Estimated by a model fitted to DFT

Task: estimate the ML-predicted hybrid DFT (HSE06) result for the Ga_O-O_i complex in C-type Sc2O3.
Answer: binding energy (positive if they attract) (between neutral defects) 4.09 eV

Task: estimate the estimated hybrid DFT (HSE06) result for the S_N-Fe_i complex in AlN.
Answer: binding energy (positive if they attract) (between neutral defects) 0.35 eV

Q: What does ML-estimated DFT (r2SCAN) give for Al_i migration in cuprite Cu2O (charge state +3)?
A: The migration barrier is 0.74 eV.

Task: estimate the surrogate hybrid DFT (HSE06) result for the Li_Mg-N_O complex in MgO (remark: shallow levels aren't counted).
Answer: transition level above valence band (-1/-2) 3.29 eV

Task: estimate the estimated hybrid DFT (HSE06) result for Cd on In's site next to interstitial F in zinc-blende InP in F-43m.
Answer: binding energy (positive if they attract) (Cd_In(-1) + F_i(+1) → Cd_In–F_i(0)) 0.46 eV

Task: estimate the ML-estimated hybrid DFT (HSE06) result for Ag on Hf's site next to Ga on Hf's site in HfSiO4 in I41/amd.
Answer: binding energy (positive if they attract) (Ag_Hf(+1) + Ga_Hf(0) → Ag_Hf–Ga_Hf(+1)) 0.55 eV

Task: estimate the ML-hybrid DFT (HSE06) result for Ca_i migration in AlAs (charge state +2).
Answer: migration barrier 1.57 eV

Q: What does ML-estimated hybrid DFT (HSE06) give for the Au_C-Sb_C complex in 4H-SiC?
A: The binding energy (positive if they attract) (Au_C(-2) + Sb_C(+1) → Au_C–Sb_C(-1)) is 0.97 eV.

Task: estimate the ML-DFT (r2SCAN) result for Y migration by the vacancy mechanism in HfO2 in P21/c (monoclinic, on Hf's site, paired with a vacancy of Hf, charge -5).
Answer: migration barrier 2.88 eV

Q: What does ML-estimated hybrid DFT (HSE06) give for C on N's site next to interstitial Li in β-Si3N4 in P63/m?
A: The binding energy (positive if they attract) (between neutral defects) is 4.17 eV.

Task: estimate the ML-predicted DFT (r2SCAN) result for the fluorine–vacancy pair moving on the oxygen sublattice in rutile TiO2 (charge state +3).
Answer: migration barrier 1.04 eV

Q: What does ML-DFT (r2SCAN) give for Sn_i migration in GaN (charge state 0)?
A: The migration barrier is 1.35 eV.